Surrogate-model predictions

monoclinic zirconium oxide, W interstitial migration, singly positive
functional: ML-r²SCAN
migration barrier: 3 eV

cubic scandium(III) oxide (Ia-3), W–vacancy defect pair (W_Sc–V_O)
functional: ML-predicted HSE06
remark: shallow levels aren't counted
ε(+3/+2) − Ev: 2.99 eV

4H-silicon carbide (P63mc), Be–Li defect pair (Be_C–Li_i)
functional: ML-predicted HSE06
remark: shallow levels aren't counted
Ec − ε(0/−1): 2.12 eV

wurtzite AlN (P63mc), As on Al's site next to Na on Al's site
functional: ML-predicted HSE06
remark: shallow levels aren't counted
ε(+1/0) − Ev: 0.88 eV

polar orthorhombic hafnium dioxide (Pca21), Sr–Te defect pair (Sr_Hf–Te_O)
functional: estimated HSE06
complex binding energy for EF = Ev + Eg/2 (positive if bound): 0.53 eV

gallium(III) nitride, P–Cu defect pair (P_N–Cu_i)
functional: surrogate HSE06
complex binding energy for (P_N-Cu_i)′ formed from P_N^{×} + Cu_i′ (positive if bound): 0.49 eV

corundum aluminium oxide, Fe interstitial migration, singly positive
functional: surrogate r²SCAN
migration barrier: 2.51 eV

β-gallia, P–Y defect pair (P_Ga–Y_Ga)
functional: surrogate HSE06
remark: shallow levels aren't counted
ε(+2/0) − Ev: 3.63 eV

silicon, Mn interstitial migration, singly negative
functional: ML-estimated r²SCAN
migration barrier: 0.72 eV

zinc(II) oxide, P–F defect pair (P_O–F_i)
functional: ML-HSE06
complex binding energy for (P_O-F_i)^{••••} formed from P_O^{•••} + F_i^{•} (positive if bound): 3.28 eV

germanium, H–Li defect pair (H_i–Li_i)
functional: surrogate HSE06
complex binding energy for n-type limit, EF = Ec (positive if bound): 0.92 eV

bixbyite indium sesquioxide, Be–Zr defect pair (Be_In–Zr_In)
functional: ML-estimated HSE06
remark: shallow levels aren't counted
ε(+1/0) − Ev: 0.82 eV